Output of a DFT surrogate for materials that may not exist (not simulated directly).

With ML-r2SCAN with HSE06 band edges, we obtain for a C49-TiSi2/AlGaN2(000-1) Schottky junction (remark: this method failed a lab check) an Ec − EF at the interface of 1.56 eV. With ML-r2SCAN+rVV10, we obtain for cubic Ir(110) deposited on orthorhombic SrZnO2(001) (remark: this method failed a lab check) an interface separation energy of 2.14 J m-2. Calculations on non-crystalline Mo57W43 with ML-r²SCAN (remark: a learned potential made the glass) yield a ΔEf of 0.40 eV per atom. Calculations on Tb incorporated on the Cd sublattice (Tb_Cd) in CdGa4As4Se (space group R3m) with ML-HSE06 (remark: further charges may be stable; 4f levels left out) yield a (+/0) CTL above the VBM of 1.12 eV. With ML-r²SCAN, we obtain for a pair of Y_Ni and Ni_Y antisite defects in YNi5B2 (space group Immm) (charge: 0) an energy required to interchange two atoms on nearby lattice sites of 3.91 eV. Calculations on glassy Ta0.48Y0.36Si0.16O2.06 with ML-r2SCAN+rVV10 (remark: a learned potential made the glass) yield an elastic modulus of 96 GPa. Calculations on HgBeSe2 (space group P3121) with ML-r2SCAN+rVV10 (remark: without LO-TO splitting) yield a highest-frequency Γ mode without LO–TO splitting of 525 cm^-1. Calculations on rhombohedral KLaO2(0001) covered by trigonal SrSb2O6(11-20) with ML-r2SCAN+rVV10 with HSE06 band edges yield a ΔEv (SrSb2O6 relative to KLaO2) of -3.63 eV. Calculations on La on Te's site in La6TeO12 (space group R-3) (in the growth that favours it most) with ML-r2SCAN+rVV10 with HSE06 band edges (remark: further charges may be stable) yield an E_form (EF at midgap) of 1.67 eV. Calculations on the NiTe2–ML ZrNCl interface with ML-r2SCAN+rVV10 yield a work of adhesion W_adh for rigid separation of 0.22 J m-2. Calculations on a F interstitial (F_i) in Ca2Mn3F10 (space group Pbcn) with ML-r2SCAN with HSE06 band edges (remark: further charges may be stable) yield a (0/−) CTL above the VBM of 1.56 eV. With ML-r²SCAN, we obtain for a neutral missing Sb atom (v_Sb) in Ti4SiC2Sb (space group P-6m2) (Sb-rich) a formation enthalpy of 0.98 eV. With ML-r²SCAN, we obtain for amorphous La55Sb30Sr15 oxide (remark: a learned potential made the glass) a predicted gap with tail states of 3.48 eV. Calculations on an Au5Sn/H-terminated diamond(110) Schottky junction with ML-r²SCAN yield an areal energy density of the interface of -0.54 J m-2. Calculations on F incorporated on the O sublattice (F_O) in NaPO3 (space group P-1) with ML-r2SCAN with HSE06 band edges (remark: further charges may be stable) yield a (0/−) CTL above the VBM of 4.48 eV. With ML-HSE06, we obtain for ZnIn2SeTe3 (space group P1) an ε_inf of 7.89.